Estimates, from a fitted model

# ML-estimated Young's modulus E [GPa]; ML-estimated thermal conductivity [W/(m K)]; ML-estimated Debye temperature Θ_D [K]; ML-estimated rigidity modulus [GPa]; ML-estimated mean atomic volume [Å^3]
Mn₀.₀₀₄₅V₀.₀₀₄₅Fe₀.₉₈₃Ni₂.₀₀₇ 209 115 450 81 11.33
Ti0.96Zr0.04B2 568 105 1200 258 8.68
HfTaMnNbFeB5 417 15.9 570 171 10.47
LaAg₂Al₂ 91 27.1 270 33.8 21.1
Cr₁.₈Ni₄.₂ 266 32.6 500 102 11.20
NbTaHfTiMnC₅ 428 14.5 600 181 10.87
Hf₀.₉₂V₀.₀₈N 400 22.8 450 162 11.46
Fe₃.₆As₀.₉₅C₀.₄ 158 4.26 350 59 11.67